Learned estimates of DFT results for possibly hypothetical materials (not simulated directly)

CaY₂MgAlGaGe₂ [Immm] by ML-r²SCAN -> E_f -0.68 eV/atom